- Ni4Cu2Zn3 (space group Amm2): ML-r²SCAN plasma frequency 5.27 eV
- amorphous niobium lanthanum hafnium oxide (La/(Nb+La+Hf) = 0.34, Hf/(Nb+La+Hf) = 0.25): ML-r²SCAN with HSE06's shift (remark: a learned potential made the glass; this method failed a lab check) predicted Tauc gap 4.56 eV